These calculated values have been blurred a little, so none is exact

Al2O3 (R-3c), Cl_O bound to a nearest-neighbour O vacancy in charge state +3, corundum; approximate r2SCAN; migration barrier (in all three dimensions): 2.56 eV
HfO2 (Pca21), Ar migration by the interstitial mechanism, polar orthorhombic, charge 0; approximate HSE06; long-range migration barrier (along [1 0 0]): 1.35 eV
4H-SiC, one Si atom in place of a host C atom and Mg substituting for Si side by side; approximate HSE06 (remark: Mg_Si–Si_C(+4) may not be converged); binding energy for Mg_Si(+1) + Si_C(+1) + 2 h⁺ → Mg_Si–Si_C(+4): 4.88 eV
wurtzite GaN, Al on Ga's site next to interstitial F; approximate HSE06 (remark: Al_Ga–F_i can rearrange into a lower defect; F_i can rearrange into a lower defect); pair binding energy for a Fermi level at mid-gap: 0.56 eV
zinc-blende GaAs, substitutional sulfur on the arsenic sublattice next to substitutional tellurium on the arsenic sublattice; approximate HSE06 (remark: the host may rearrange around S_As–Te_As(0)); ε(+2/0) referenced to the valence band edge: 1.35 eV
monoclinic Ga2O3, substitutional F on the O site next to an empty Ga lattice site; approximate HSE06 (remark: v_Ga can rearrange into a lower defect); neutral binding energy: 3.76 eV
m-ZrO2, Hf_Zr-Hf_Zr complex; approximate HSE06; binding energy for E_F pinned at the host's own trapped hole's level: -0.15 eV
Hf0.5Zr0.5O2 in hafnia's polar orthorhombic form, with Hf and Zr in alternate (001) planes, La on Hf's site next to W on Hf's site; approximate HSE06; thermodynamic charge transition level (+1/0) from the valence band: 3.19 eV
alpha-quartz SiO2, Al_Si-C_Si pair; approximate HSE06; binding energy of the -1 complex: 0.26 eV
bulk 2H-MoS2, Ta on Mo's site next to a vacancy of Mo; approximate HSE06; binding energy of the complex formed via Ta_Mo(-1) + v_Mo(0) → Ta_Mo–v_Mo(-1): 0.41 eV